Predictions of a model fitted to DFT (not first-principles results)

ML-r2SCAN+rVV10 run on Cs3SbSeS3 in R3c, at 300 K finished: median lifetime (heat carriers) = 5 ps